Estimates, from a fitted model

# ML-estimated thermionic work function [electron volts]; ML-estimated bulk modulus B [GPa]; ML-estimated volume per atom [Å³]; ML-estimated Debye temperature [kelvin]; ML-estimated thermal conductivity [W/(m K)]
KSb2Os2: 1.7, 53, 24, 194, 8
BaCu0.9Mn0.1SeF: 4.5, 60, 20, 244, 1.4
RuLa2: 2.6, 44.9, 29, 154, 2.5
Si0.95Sb0.05 (Im-3m): 4.8, 85, 21, 506, 22
CsCa0.98Tm0.02ClBr2: 3.8, 19.9, 35, 170, 0.76
Zr2Zn: 4.0, 97, 20, 309, 18
P0.97N0.03 (R-3m): 4.8, 31.8, 20, 367, 9
Cd0.95Mg0.05 (I4/mmm): 4.1, 47.1, 22, 188, 63
BaAg3Se3: 4.5, 40.7, 25, 166, 0.32
TlBi0.53Sb0.47Te2: 4.8, 34.8, 33, 158, 0.8
Dy0.01Er0.99: 3.2, 44.0, 31, 189, 10
NbGe (Fm-3m): 4.4, 166, 16.7, 400, 16
Hf5Al2.75Si0.25: 4.0, 119, 19.6, 293, 9
Ni1.02Se0.3O1.7: 5.5, 140, 10.7, 493, 4.3
La0.12Sr0.88B6: 2.9, 163, 10.6, 809, 19
InGeSe: 4.5, 35.5, 27, 203, 7.4